Estimates for ideal, clean interfaces

Q: What does surrogate r²SCAN+rVV10 give for cubic NdB6(111) on orthorhombic TiGe2(001)?
A: The work of separation is 2 J/m².

Task: estimate the surrogate r²SCAN+rVV10 result for the valentinite-type Sb2O3(100)–Ti(0001) interface (remark: this method failed a lab check: a work of adhesion's change between two substrates).
Answer: work of separation 3.8 J/m²

Task: estimate the surrogate r²SCAN+rVV10 result for pyrite-type CuS2(110) on fcc Au(110).
Answer: work of separation 1.3 J/m²

Task: estimate the surrogate r²SCAN+rVV10 result for hexagonal NdGa2(0001) on trigonal La2O2S(0001) (remark: this method failed a lab check: work of separation).
Answer: work of separation 1.78 J/m²

Q: What does surrogate r²SCAN+rVV10 give for hexagonal Hf(10-10) on rhombohedral Al2O3(01-12) (remark: this method failed a lab check: work of separation)?
A: The work of separation is 2.12 J/m².

Task: estimate the surrogate r²SCAN+rVV10 result for tetragonal Nb5Ge3(101) on bcc Na(110).
Answer: work of separation 1.3 J/m²

Task: estimate the surrogate r²SCAN+rVV10 result for Fm-3m Na2Te(110) on I41/amd HfSiO4(101).
Answer: work of separation 1.1 J/m²

Task: estimate the surrogate r²SCAN+rVV10 result for cubic Cu3Au(111) on cubic K2O(111) (remark: this method failed a lab check: work of separation).
Answer: work of separation 0.62 J/m²

Q: What does surrogate r²SCAN+rVV10 give for P6/mmm TaB2(0001) on Im-3m Nb(110)?
A: The work of separation is 6.13 J/m².

Q: What does surrogate r²SCAN+rVV10 give for β-Mo2N(100) on rhombohedral KErTe2(0001) (remark: this method failed a lab check: work of separation)?
A: The work of separation is 0.4 J/m².

Task: estimate the surrogate r²SCAN+rVV10 result for the rhombohedral trifluoride-type AlF3(01−12)–V(110) interface (remark: this method failed a lab check: a work of adhesion's change between two substrates).
Answer: work of separation 1 J/m²

Task: estimate the surrogate r²SCAN+rVV10 result for tetragonal Mo3B2(100) on tetragonal V3B2(110).
Answer: work of separation 5.57 J/m²

Q: What does surrogate r²SCAN+rVV10 give for Fd-3m La2Zr2O7(110) on Fm-3m LiBr(110)?
A: The work of separation is 0.62 J/m².

Task: estimate the surrogate r²SCAN+rVV10 result for cubic TiRu(110) on rutile RuO2(110).
Answer: work of separation 4.71 J/m²

Task: estimate the surrogate r²SCAN+rVV10 result for α2-Ti3Al(0001) on hexagonal YCu5(10-10).
Answer: work of separation 3.34 J/m²

Task: estimate the surrogate r²SCAN+rVV10 result for cubic LaMg2(111) on hexagonal MnBi(10-10).
Answer: work of separation 1.65 J/m²

Task: estimate the surrogate r²SCAN+rVV10 result for cubic ScB12(100) on cubic MgS(100) (remark: this method failed a lab check: work of separation).
Answer: work of separation 1.1 J/m²

Q: What does surrogate r²SCAN+rVV10 give for hcp Os(10-11) on trigonal Ta2C(0001)?
A: The work of separation is 6.96 J/m².

Task: estimate the surrogate r²SCAN+rVV10 result for tetragonal InBi(001) on cubic TiN(100).
Answer: work of separation 0.7 J/m²

Q: What does surrogate r²SCAN+rVV10 give for P4/mbm V3B2(110) on R-3m NaLuS2(10-14) (remark: this method failed a lab check: work of separation)?
A: The work of separation is 1.74 J/m².

Task: estimate the surrogate r²SCAN+rVV10 result for rhombohedral Ag3AsSe3(11-20) on cubic C(110).
Answer: work of separation 1.51 J/m²

Task: estimate the surrogate r²SCAN+rVV10 result for tetragonal Ba2HfS4(001) on trigonal BeF2(01-11).
Answer: work of separation 0.62 J/m²

Task: estimate the surrogate r²SCAN+rVV10 result for L12 VIr3(111) on hexagonal TaSi2(0001).
Answer: work of separation 5.5 J/m²

Task: estimate the surrogate r²SCAN+rVV10 result for β-Ta2N(11-2-1) on hexagonal Mg(0001).
Answer: work of separation 2.5 J/m²

Task: estimate the surrogate r²SCAN+rVV10 result for cubic MgPd(111) on face-centered cubic Ag(111).
Answer: work of separation 2.32 J/m²

Q: What does surrogate r²SCAN+rVV10 give for Fm-3m Pt(110) on Pa-3 PtP2(110) (remark: this method failed a lab check: work of separation)?
A: The work of separation is 4.32 J/m².

Task: estimate the surrogate r²SCAN+rVV10 result for hexagonal V2AlC(10-10) on tetragonal HgI2(001) (remark: this method failed a lab check: work of separation).
Answer: work of separation 0.94 J/m²

Q: What does surrogate r²SCAN+rVV10 give for hexagonal Dy(0001) on cubic PbSe(100) (remark: this method failed a lab check: work of separation)?
A: The work of separation is 1.89 J/m².

Q: What does surrogate r²SCAN+rVV10 give for cubic HfW2(110) on hexagonal Ho(10-10)?
A: The work of separation is 3.84 J/m².

Q: What does surrogate r²SCAN+rVV10 give for cubic ScAs(100) on hexagonal V2AlC(0001)?
A: The work of separation is 3.04 J/m².

Task: estimate the surrogate r²SCAN+rVV10 result for orthorhombic Hf3AlN(010) on cubic RbBr(100) (remark: this method failed a lab check: work of separation).
Answer: work of separation 0.45 J/m²

Q: What does surrogate r²SCAN+rVV10 give for cubic YIr2(111) on rhombohedral RbLaO2(10-14) (remark: this method failed a lab check: work of separation)?
A: The work of separation is 1.06 J/m².